Surrogate-model predictions

At the surrogate r2SCAN+rVV10 level, a Pt(111) coating on FeB-structured HfSi(111) (remark: this method has passed no lab check, and failed one on pairs that react) shows a work of separation of 4.49 J/m².